Machine-learning estimates, not calculations

C2/m Nb2Se(001) on I41/a CaWO4(101) by surrogate r2SCAN+rVV10 (remark: this method failed a lab check: work of separation) -> work of separation 0.64 J/m2
cubic FeCo(110)/tetragonal Bi2O2Se(103) interface by surrogate r2SCAN+rVV10 (remark: this method failed a lab check: work of separation) -> work of separation 1.92 J/m2
Fm-3m Ag(110) on I41md TaAs(101) by surrogate r2SCAN+rVV10 -> work of separation 1.87 J/m2
tetragonal Pd4Se(110)/tetragonal Mn3Ga(001) interface by surrogate r2SCAN+rVV10 -> work of separation 3.77 J/m2